Output of a DFT surrogate for real and hypothetical materials (not first-principles results)

ML-DD-RSH-CAM predicts that the Sn_Sb defect in antimony telluride (R-3m, #166) (remark: further charges may be stable) has a (0/-) CTL above the VBM of 0.00 eV.

ML-r2SCAN+U predicts that a (110)-oriented Li3BiO4 surface (P42/mnm, #136) has an E_vac − E_VBM of 6.37 eV.

ML-r2SCAN predicts that LaCoAuP3 (P4/mbm) has a predicted energy gap of 0.00 eV.

ML-r2SCAN+rVV10 predicts that Fm-3m NaF(100) on I41/amd GdVO4(100) (remark: this method failed a lab check) has an interface separation energy of 0.58 J/m^2.